Estimated by a model fitted to DFT

## m-ZrO2, 1NN complex of the N_O substitutional defect with the In-on-Zr substitution
ML-estimated HSE06 results
complex binding energy, In_Zr(+1) + N_O(+5) → In_Zr–N_O(+6): 1.26 eV

## 4H-SiC, Au_Si-V_Si pair
estimated HSE06 results
binding energy (positive if they attract) (Au_Si(-1) + v_Si(-1) → Au_Si–v_Si(-2)): 0.51 eV

## Si, Ge_i in charge state +1, diamond-cubic
ML-HSE06 results
migration enthalpy: 0.82 eV

## baddeleyite-type HfO2, Cd on Hf's site next to interstitial Cu
estimated HSE06 results
binding energy (positive if they attract) (Cd_Hf(-2) + Cu_i(-1) → Cd_Hf–Cu_i(-3)): 0.17 eV

## wurtzite GaN [P63mc], nearest-neighbour configuration of an extra H atom between lattice sites and a single Na interstitial
ML-estimated HSE06 results
remark: shallow levels aren't counted
ε(+2/0) referenced to the valence band edge: 2.26 eV

## diamond (C), Te-on-C substitution immediately neighbouring one Ge atom in place of a host C atom
ML-HSE06 results
binding energy evaluated at the valence band's top: -1.61 eV

## wurtzite AlN, 1NN complex of an interstitial Mn atom with C at a site normally held by N
ML-predicted HSE06 results
remark: shallow levels aren't counted
ε(+3/+2) − E_V: 0.71 eV

## HfZrO4 [Pc], vacancy left by a missing Hf atom directly beside Mg on the Hf sublattice, an ordered alloy
ML-HSE06 results
stabilization energy of the pair in Mg_Hf(-1) + v_Hf(0) → Mg_Hf–v_Hf(-1): 1.23 eV

## HfSiO4 [I41/amd], one La atom in place of a host Si atom adjacent to Be occupying one Si site
surrogate HSE06 results
binding energy, neutral complex from neutral partners: 2.07 eV

## α-Al2O3 [R-3c], Ca_Al-Hf_Al complex
ML-HSE06 results
energy lowering upon pairing, Ca_Al(0) + Hf_Al(+1) → Ca_Al–Hf_Al(+1): 0.4 eV

## β-Ga2O3, Hf in place of one Ga atom paired with Nb replacing a Ga atom
estimated HSE06 results
remark: shallow levels aren't counted
transition level above valence band (+3/+2): 2.45 eV

## α-quartz SiO2, one Ga atom in place of a host Si atom with Na on the Si sublattice as its nearest neighbour
surrogate HSE06 results
energy released by the reaction Ga_Si(0) + Na_Si(+1) → Ga_Si–Na_Si(+1): 2.02 eV

## Ge, Sn_Ge-V_Ge pair with charge +2, diamond-cubic
ML-r2SCAN results
diffusion barrier: 1.35 eV

## zinc-blende ZnTe, nearest-neighbour pair of In at a site normally held by Zn and an extra Ni atom between lattice sites
estimated HSE06 results
binding energy when E_F lies at the valence band's top: -0.54 eV

## wurtzite ZnO, +3 state of diffusing In interstitials
ML-estimated HSE06 results
kinetic barrier to long-range diffusion: 1.17 eV

## bixbyite In2O3, substitutional Sn on the In site paired with a single Hf atom replacing In at nearest-neighbour distance
surrogate HSE06 results
pair binding energy at total charge +2: -0.34 eV

## periclase (MgO), 1NN complex of the Be interstitial with B on the Mg sublattice
surrogate HSE06 results
remark: shallow levels aren't counted
location of ε(0/-1) above the valence band edge: 6 eV